Machine-learning estimates for known or invented materials (not calculations):

Q: What does ML-r²SCAN give for a (11$\bar{2}$0)-oriented surface of AgGa$_7$Al$_3$ in P3m1, no. 156?
A: The work function φ is 4.23 eV.

Q: What does ML-r2SCAN+rVV10 give for the (201) surface of AgAu4Zn2Al in P4/mmm?
A: The surface formation energy is 1.22 J/m2.

Q: What does ML-r²SCAN give for Hf$_6$TiSb$_2$ in P$\bar{6}$2m, no. 189?
A: The estimated band gap E$_g$ is 0.00 eV.

Q: What does ML-r²SCAN give for thallium in rhodium at 550 K?
A: The grain boundary segregation free energy is -0.82 eV.

Q: What does ML-LDA give for a (110)-oriented surface of diiron carbide in Pbcn, no. 60?
A: The work function φ is 4.51 eV.

Q: What does ML-r2SCAN+U give for Co$_2$SnO$_4$ in Pnma, no. 62 (at T = 300 K)?
A: The lattice thermal conductivity κ$_{pure}$ of isotopically pure material is 4.7 W/m-K.

Q: What does ML-LDA give for monoclinic TlNb10ScZr2Ba2N4 in Pm?
A: The estimated band gap E$_g$ is 0.00 eV.

Q: What does ML-r2SCAN with HSE06 band edges give for the ZrSi/AlN(000$\bar{1}$) interface (remark: this method failed a lab check)?
A: The n-SBH is 2.18 eV.